Formula & Space group & Theory & Result \\
\hline
Ti$_2$NiRh & I4/mmm & ML-r2SCAN & product of resistivity and electron mean free path along the least favourable axis 10.9 ×10⁻¹⁶ Ω m² \\
Y$_2$NbSe$_4$Ge$_3$ & I4$_1$/acd & ML-r2SCAN & interband contribution to ε$_2$ at 3 eV 11.6 \\